# Surrogate-model predictions for possibly hypothetical materials (not simulated directly)

With ML-LDA, we obtain for GeIr2O5 in P-1 (remark: without LO-TO splitting) a top zone-centre optical mode of 778 1/cm. With ML-r2SCAN+rVV10, we obtain for KInSiGe2P2 in P21/m (remark: without LO-TO splitting) a top zone-centre optical mode of 428 1/cm.